MnTe2B3 (Cmcm, #63) / ML-r²SCAN / G-modulus: 25.3 GPa
V9Fe3Si3Ge (Fm-3m, #225) / ML-r²SCAN / predicted band gap Eg: 0.00 eV
PdCa3La3Mg6Au8Se6 (P4/nmm, #129) / ML-r²SCAN / incompressibility: 69 GPa
Zn0.375Cd0.625Se/In0.4375Al0.1875Ga0.375As0.375P0.625 heterostructure on InP(001) / ML-HSE06 + SOC (remark: this method failed a lab check) / hole barrier from Zn0.375Cd0.625Se into In0.4375Al0.1875Ga0.375As0.375P0.625: -0.56 eV